Machine-learning estimates, not calculations

With ML-predicted r2SCAN+rVV10, we obtain for the P-62m Pt₂Ge (10-10)/P4/mmm K₂PtCl₄ (201) interface (remark: this method failed a lab check: work of separation) a work of separation of 0.6 J/m^2.

Calculations on Pm-3m YAg(111) on Pm-3n Nb3Sn(111) with ML-predicted r2SCAN+rVV10 yield a work of separation of 2.7 J/m^2.

Calculations on the I4/mmm Hf₃Te₂ (001)/Ima2 Ca₂Ga₂O₅ (110) interface with ML-predicted r2SCAN+rVV10 (remark: this method failed a lab check: work of separation) yield a work of separation of 0.5 J/m^2.

With ML-predicted r2SCAN+rVV10, we obtain for the Pm-3m TiRu (110)/Pnma GdGaO₃ (100) interface (remark: this method failed a lab check: work of separation) a work of separation of 2.9 J/m^2.

Calculations on the I4/mcm CuAl₂ (211)/Pm-3m LiTl (100) interface with ML-predicted r2SCAN+rVV10 yield a work of separation of 1.5 J/m^2.

With ML-predicted r2SCAN+rVV10, we obtain for the P2₁3 CoSi (110)/Fm-3m Ag (110) interface a work of separation of 2.1 J/m^2.

Calculations on the Pm-3n Mo₃Ga (111)/P4₁2₁2 Ti₅Si₄ (100) interface with ML-predicted r2SCAN+rVV10 yield a work of separation of 4.9 J/m^2.

Calculations on the Cmcm TaB (001)/P6₃/mmc Ti₂AlN (0001) interface with ML-predicted r2SCAN+rVV10 yield a work of separation of 4.7 J/m^2.